* P-6m2 MoP(10-10) on Pca21 HfO2(110): ML-r2SCAN+rVV10 with HSE06 band edges (remark: this method failed a lab check) electron injection barrier 2.32 eV
* delafossite PtCoO2(01-12) contact on matlockite-type PbBrF(001): ML-r2SCAN+rVV10 with HSE06 band edges (remark: this method failed a lab check) electron injection barrier 0.62 eV
* tetragonal NbAs(103) contact on α-Zn2SiO4(21-31), coincidence cell 3: ML-r2SCAN+rVV10 with HSE06 band edges (remark: this method failed a lab check) electron injection barrier 1.56 eV
* orthorhombic W2C(010) contact on foordite SnNb2O6(100): ML-r2SCAN+rVV10 with HSE06 band edges (remark: this method failed a lab check) electron injection barrier 0.51 eV
* Im-3m Ta(111) on C2/m As2Te3(100): ML-r2SCAN+rVV10 with HSE06 band edges (remark: this method failed a lab check) electron injection barrier 0.29 eV
* TiSi2(001) [Fddd] contact on CaFe2O4-type SrIn2O4(100): ML-r2SCAN+rVV10 with HSE06 band edges (remark: this method failed a lab check) electron injection barrier 0.07 eV
* orthorhombic Zr3AlN(001) contact on orthorhombic FeP2(010): ML-r2SCAN+rVV10 with HSE06 band edges (remark: this method failed a lab check) electron injection barrier 0.32 eV
* rhombohedral LiPb(10-11) contact on cubic BaS(100): ML-r2SCAN+rVV10 with HSE06 band edges (remark: this method failed a lab check) electron injection barrier 0.35 eV